Machine-learning estimates, not calculations

Formula	Method	Remark	Work of separation [J/m²]
Hf (0001)–Al-terminated aluminium diboride-structured AlB2 (0001) interface	estimated r2SCAN+rVV10	this method has passed no lab check, and failed one on pairs that react	3.78
cubic V3Sb (100) on a hexagonal NiSb (0001) substrate	estimated r2SCAN+rVV10	-	3.9
cubic GaAs (111)A on an orthorhombic SnS (100) substrate	estimated r2SCAN+rVV10	-	0.43
hexagonal YGa2 (10-11) on a hexagonal Ti2GaN (0001) substrate	estimated r2SCAN+rVV10	-	3.33
cubic Cu (100) on a hexagonal Mg (10-10) substrate	estimated r2SCAN+rVV10	-	2.43
Cmcm TaB(010) on P21/m Zn3Mo2O9(10-2)	estimated r2SCAN+rVV10	this method failed a lab check: work of separation	2.7
cubic NdPt2 (111) on a cubic Si (110) substrate	estimated r2SCAN+rVV10	this method failed a lab check: work of separation	3.24
cubic YSe (100) on a cubic PtAs2 (100) substrate	estimated r2SCAN+rVV10	this method failed a lab check: work of separation	2.1